Machine-learning estimates for real and hypothetical materials

When monoclinic CeK<sub>2</sub>Se<sub>4</sub>Sr (P2/m) is calculated with ML-r2SCAN and r2SCAN+rVV10, the static dielectric constant is 12.3.
When orthorhombic Cs<sub>2</sub>Se<sub>2</sub>Zn (Ibam) is calculated with ML-GW (G0W0@r2SCAN), the estimated band gap is 4.06 eV.
We ran ML-r2SCAN+U+rVV10 on orthorhombic Cu<sub>2</sub>Fr<sub>6</sub>Mg<sub>3</sub>O<sub>7</sub> (Pmmm) and found that its mean electron effective mass is 0.50 m_e.
We ran an ML model of the study of a defect (r2SCAN, against HSE06's band edges) on an O self-interstitial (O<sub>i</sub>) in triclinic Al<sub>3</sub>O<sub>6</sub>Sc (P-1) (remark: further charges may be stable) and found that its defect's formation energy in mid-gap, under the growth that favours it is 2.24 eV.
We ran ML-HSE06 hybrid DFT on amorphous Si–La–Ti–O–N (27.6 at.% Si, 5.1 at.% La, 3.6 at.% Ti, 51 at.% O and 12.7 at.% N) (remark: a learned potential made the glass) and found that its estimated gap with tail states is 3.67 eV.
We ran ML-HSE06 hybrid DFT on rhombohedral Ca<sub>3</sub>CdSe<sub>4</sub> (R-3m) and found that its formation energy is -1.82 eV/atom.
We ran ML-r2SCAN+rVV10 with HSE06 band edges on tetragonal tin(IV) fluoride (001) with a cubic potassium magnesium fluoride (100) overlayer, lattice match 2 and found that its valence offset (film less substrate) is 3.34 eV.
We ran ML-r2SCAN+rVV10 on Os(0001) on SrO(001) (rock salt structure) (remark: this method failed a lab check) and found that its work of separation is 0.96 J/m².
When the junction between β-AlIn<sub>0.5</sub>Ga<sub>0.5</sub>O<sub>3</sub> and β-Al<sub>1.25</sub>In<sub>0.25</sub>Ga<sub>0.5</sub>O<sub>3</sub>, (001) orientation, at the in-plane lattice constant of β-In<sub>0.5</sub>Ga<sub>1.5</sub>O<sub>3</sub> is calculated with an ML model of a dielectric-dependent hybrid + spin-orbit coupling (remark: this method failed a lab check), the hole barrier from the first layer into the second is 0.15 eV.
We ran ML-r2SCAN meta-GGA on orthorhombic ordered V<sub>6</sub>Si<sub>0.75</sub>Ge<sub>0.25</sub>N (Amm2) and found that its plasma frequency is 2.10 eV.
When LaS on ZnS(001) is calculated with ML-r2SCAN meta-GGA, the interface energy is -0.45 J/m².
We ran ML-r2SCAN meta-GGA on monoclinic ordered Hf<sub>0.25</sub>Zr<sub>1.75</sub>TeSeO<sub>2</sub> (C2/c) and found that its static dielectric constant is 22.1.
When orthorhombic Nb<sub>2</sub>O<sub>6</sub>Ra (C222<sub>1</sub>) is calculated with ML-HSE06 hybrid DFT, the estimated band gap is 4.44 eV.
When the rhombohedral Bi<sub>3</sub>Se<sub>4</sub>(0001)/pyroxene-type BiGaO<sub>3</sub>(001) contact is calculated with ML-r2SCAN+rVV10 with HSE06 band edges (remark: this method failed a lab check), the electron barrier is 0.63 eV.
When orthorhombic Au<sub>5</sub>Pd<sub>3</sub> (Cmmm) is calculated with ML-r2SCAN meta-GGA, the shear modulus is 35.2 GPa.
We ran ML-r2SCAN meta-GGA on the (012) face of monoclinic ordered NiGe<sub>0.75</sub>Sn<sub>0.25</sub> (P2<sub>1</sub>/m) and found that its adsorption energy of NH3 by r2SCAN is -0.83 eV.
We ran ML-r2SCAN meta-GGA on tetragonal Ca<sub>8</sub>Co<sub>3</sub>Ga<sub>8</sub>SnZn<sub>12</sub> (I-4m2) and found that its phonon-limited resistivity at 300 K is 54 μΩ cm.
When 3C-SiC(001) contacted by ruthenium dioxide is calculated with ML-r2SCAN with HSE06 band edges (remark: this method failed a lab check), the electron barrier is 0.52 eV.
When the (010) surface of Sr2HgP2 (Cmc21) is calculated with ML-r2SCAN meta-GGA, the ionization energy is 3.20 eV.
When P-4m2 AlInP2(100) [zincblende (110)] on Cmc21 Si2N2O(010) is calculated with ML-r2SCAN+rVV10 (remark: this method failed a lab check), the work of separation is 1.68 J/m².
When the (010) surface of CW2O8 (P2/c) is calculated with ML-r2SCAN meta-GGA, the ionization energy is 8.83 eV.
When triclinic NbO<sub>2</sub>F (niobium dioxyfluoride) (P1) is calculated with ML-SCAN, the formation energy is -3.02 eV/atom.
When CaAs4 (P41212) is calculated with ML-r2SCAN meta-GGA, the electronic permittivity by r2SCAN is 10.2.
We ran ML-r2SCAN meta-GGA on monoclinic B<sub>2</sub>BaO<sub>5</sub>Sr (C2/c) and found that its mean electron effective mass is 0.54 m_e.
We ran ML-r2SCAN+rVV10 on the fcc aluminum(100)/kesterite Cu<sub>2</sub>ZnGeTe<sub>4</sub>(001) interface (remark: this method failed a lab check) and found that its work of separation is 1.21 J/m².
When tetragonal Al<sub>4</sub>Co<sub>7</sub>PSe<sub>16</sub>Zn<sub>4</sub> (P4<sub>2</sub>/mmc) is calculated with ML-HSE06 hybrid DFT, the estimated band gap is 1.76 eV.
When the junction between gallium arsenide and GaAs<sub>0.6875</sub>P<sub>0.3125</sub>, (001) orientation, at the in-plane lattice constant of InP is calculated with ML-HSE06 + spin-orbit coupling (remark: this method failed a lab check), the electron barrier from the first layer into the second is 0.16 eV.
When a substitutional Fe impurity at the Y site (FeY) in cubic Y<sub>2</sub>Ge<sub>2</sub>O<sub>7</sub> (yttrium pyrogermanate) (Fd-3m) is calculated with ML-r2SCAN with HSE06 band edges (remark: further charges may be stable), the transition level above valence band (0/-1) is 3.34 eV.
We ran ML-r2SCAN with HSE06 band edges on a substitutional Na impurity at the Sr site (NaSr) in tetragonal F<sub>9</sub>NdSr<sub>3</sub> (P4mm) (in the growth that favours it most) (remark: further charges may be stable) and found that its formation energy with Fermi level in mid gap is -1.38 eV.
We ran ML-r2SCAN meta-GGA on trigonal ordered Zr<sub>0.25</sub>Ti<sub>0.75</sub>Sc<sub>2</sub>Al<sub>3</sub> (P-31m) and found that its estimated band gap is 0.00 eV.
We ran ML-r2SCAN with HSE06's shift on amorphous Bi53Mo47 oxide (remark: a learned potential made the glass; this method failed a lab check) and found that its estimated Tauc gap is 3.67 eV.
We ran ML-r2SCAN meta-GGA on cubic O<sub>7</sub>Ta<sub>2</sub>Ti (Pa-3) and found that its electronic permittivity by r2SCAN is 4.40.